Surrogate-model predictions

ML-predicted HSE06 predicts that a complex of Ta substituting for Hf and an extra Li atom between lattice sites at nearest-neighbour separation in monoclinic HfO2 has a reaction energy gain for Ta_Hf(+1) + Li_i(+1) → Ta_Hf–Li_i(+2) of -0.13 eV.